ML-r2SCAN meta-GGA predicts that CoNi3P24S4 (space group C2/m, no. 12) has an ωp,max of 1.67 eV. ML-r²SCAN+rVV10 shifted to the HSE06 gap gives Si26H16N8O4 (space group P-1, no. 2) a long-wavelength refractive index of 2.28.